Estimates for ideal, clean interfaces

At the ML-predicted r2SCAN+rVV10 level, Co(0001) on La-ended La2SiO5(010) (X1 oxyorthosilicate structure) (remark: this method failed a lab check: a work of adhesion's change between two substrates) shows a work of separation of 1.2 J/m².
At the ML-predicted r2SCAN+rVV10 level, Cr(110) bonded to litharge-structured SnO(001) (remark: this method failed a lab check: a work of adhesion's change between two substrates) shows a work of separation of 1.6 J/m².
At the ML-predicted r2SCAN+rVV10 level, I41md TaAs(001) deposited on Pnma Ni3B(001) shows a work of separation of 5.2 J/m².
At the ML-predicted r2SCAN+rVV10 level, P63/mmc Mg(0001) on F-43m ZnSe(100) (remark: this method failed a lab check: work of separation) shows a work of separation of 0.7 J/m².
At the ML-predicted r2SCAN+rVV10 level, Pd(001) bonded to CuAl2-structured Ni2B(101) (remark: this method has passed no lab check, and failed one on pairs that react) shows a work of separation of 3.9 J/m².
At the ML-predicted r2SCAN+rVV10 level, Fd-3m YNi2(111) deposited on Im-3m Cs(111) shows a work of separation of 0.8 J/m².
At the ML-predicted r2SCAN+rVV10 level, Pnma TiSi(110) deposited on P42/mnm TaO2(100) shows a work of separation of 1.7 J/m².
According to ML-predicted r2SCAN+rVV10, P4/mmm PdHg(111) deposited on P4/nmm BiOBr(001) (remark: this method failed a lab check: work of separation) has a work of separation of 0.6 J/m².
At the ML-predicted r2SCAN+rVV10 level, I4/mcm W5Si3(100) deposited on I41md NbP(001) shows a work of separation of 4 J/m².
According to ML-predicted r2SCAN+rVV10, P-31m BaSb2O6(10-12) deposited on Pnma NaMgF3(101) has a work of separation of 0.9 J/m².
At the ML-predicted r2SCAN+rVV10 level, P63/mmc Co(10-10) deposited on P63/mmc NiAs(10-10) shows a work of separation of 2.6 J/m².
According to ML-predicted r2SCAN+rVV10, Ca(111) bonded to fluorite-structured BaF2(110) (remark: this method failed a lab check: a work of adhesion's change between two substrates) has a work of separation of 0.6 J/m².